ML-DFT-r2SCAN gives MgNiBi (P-62m) a lowest unscreened intraband plasma energy over electric-field directions of 3.2 eV.
ML-DFT-r2SCAN predicts that CoRhGa₂ (P4/mmm, tetragonal) has a lowest unscreened intraband plasma energy over electric-field directions of 4.0 eV.
ML-DFT-r2SCAN predicts that BaYRh2 (Cmcm) has a lowest unscreened intraband plasma energy over electric-field directions of 2.5 eV.
ML-DFT-r2SCAN gives Ca₄Cu₃Ga (P4/mmm, tetragonal) a lowest unscreened intraband plasma energy over electric-field directions of 4.7 eV.
ML-DFT-r2SCAN predicts that Y₆RhSb₂Se₃ (C2/m, monoclinic) has a lowest unscreened intraband plasma energy over electric-field directions of 1.9 eV.
ML-DFT-r2SCAN gives Zn2NbZr (P4/mmm) a lowest unscreened intraband plasma energy over electric-field directions of 3.7 eV.
ML-DFT-r2SCAN gives Pd8As (I4/mmm) a lowest unscreened intraband plasma energy over electric-field directions of 4.5 eV.
ML-DFT-r2SCAN predicts that CaIn6Ga2 (Pm) has a lowest unscreened intraband plasma energy over electric-field directions of 5.1 eV.
ML-DFT-r2SCAN predicts that Sc₁₇P₃Se₄S₁₀ (P2/m, monoclinic) has a lowest unscreened intraband plasma energy over electric-field directions of 2.8 eV.
ML-DFT-r2SCAN gives Ru₃Co₂RhGa₃ (P6̄2m, hexagonal) a lowest unscreened intraband plasma energy over electric-field directions of 2.9 eV.
ML-DFT-r2SCAN predicts that Y12MgSc3Ag8 (P-6m2) has a lowest unscreened intraband plasma energy over electric-field directions of 1.4 eV.
ML-DFT-r2SCAN gives BaRh2In2 (C2/m) a lowest unscreened intraband plasma energy over electric-field directions of 2.5 eV.
ML-DFT-r2SCAN gives SrHfAl (Cmcm, orthorhombic) a lowest unscreened intraband plasma energy over electric-field directions of 1.4 eV.
ML-DFT-r2SCAN predicts that Pd2Al3 (P63/mmc) has a lowest unscreened intraband plasma energy over electric-field directions of 4.6 eV.
ML-DFT-r2SCAN gives Ca₅Cu₄ (P2₁/c, monoclinic) a lowest unscreened intraband plasma energy over electric-field directions of 2.8 eV.
ML-DFT-r2SCAN predicts that Nb2MoGa (P4/mmm) has a lowest unscreened intraband plasma energy over electric-field directions of 4.1 eV.
ML-DFT-r2SCAN predicts that Ca₃PtAg₂ (Cmmm, orthorhombic) has a lowest unscreened intraband plasma energy over electric-field directions of 5.1 eV.
ML-DFT-r2SCAN predicts that Y₂AgIrPd₂ (P6̄m2, hexagonal) has a lowest unscreened intraband plasma energy over electric-field directions of 3.2 eV.
ML-DFT-r2SCAN predicts that B₃NaGa₂ (P4/mmm, tetragonal) has a lowest unscreened intraband plasma energy over electric-field directions of 1.7 eV.
ML-r2SCAN+rVV10 gives Y₅GeSe₄ (I4/m, tetragonal) a lowest unscreened intraband plasma energy over electric-field directions of 4.5 eV.
ML-DFT-r2SCAN predicts that Pt₁₂Sn₃Bi (P4/mmm, tetragonal) has a lowest unscreened intraband plasma energy over electric-field directions of 1.6 eV.
ML-r2SCAN+rVV10 gives Y₃Sc₃V₂Bi₁₀ (P6₃/mcm, hexagonal) a lowest unscreened intraband plasma energy over electric-field directions of 1.6 eV.
ML-DFT-r2SCAN predicts that Zr₃IrCo (Pmma, orthorhombic) has a lowest unscreened intraband plasma energy over electric-field directions of 2.4 eV.
ML-DFT-r2SCAN predicts that La₂Zn₁₅InGa (P6̄2m, hexagonal) has a lowest unscreened intraband plasma energy over electric-field directions of 3.7 eV.